Compound	Space group	Theory	Remark	Result
Hf(0001)/YVO4(100) interface	-	ML-r²SCAN+rVV10 with HSE06 band edges	-	Schottky barrier to the conduction band 0.30 eV
In6SiTe5(0001) surface	P-3m1	an ML model of the study of adsorption in HSE06 (starting from r²SCAN+D4's structures)	-	H adsorption energy (HSE06) 0.11 eV
LiYSe2	R-3m	ML-HSE06	-	predicted VBM–CBM gap 2.40 eV
TiN(110)/ML MoSSe (S side down) junction	-	ML-r²SCAN+rVV10	-	unrelaxed interfacial cleavage energy 1.40 J/m2
Cd2SiS4	I-4	ML-B3LYP	without LO-TO splitting	maximum zone-center phonon frequency (no LO-TO splitting) 520 cm^-1
MgSiO3	R-3	ML-r²SCAN+rVV10	-	directionally averaged lattice thermal conductivity κl at room temperature for a monoisotopic composition (Peierls–Boltzmann equation, r2SCAN) 28.3 W/(m·K)
In0.3125Ga0.6875As/InP on InP(110)	-	ML-HSE06 + SOC	this method failed a lab check	conduction-band edge of InP above that of In0.3125Ga0.6875As 0.35 eV
LaTiN2	R-3m	ML-r2SCAN	-	shear elastic modulus 111 GPa
Lu2MgZrSc2As5(101) surface	P4mm	ML-RPBE	-	ΔE_N (RPBE) -0.42 eV
amorphous Ge0.62Ta0.3Nb0.08Ox	-	ML-r²SCAN+rVV10	a learned potential made the glass	density 4.97 g cm⁻³
monolayer MoSi2N4 on Sb(01-12)	-	ML-r²SCAN+rVV10	-	unrelaxed interfacial cleavage energy 0.31 J/m2
P-62m TaN(11-20) on P42/mnm TiO2(100), fit 3	-	ML-r²SCAN+rVV10 with HSE06 band edges	this method failed a lab check	Schottky barrier to the conduction band 0.83 eV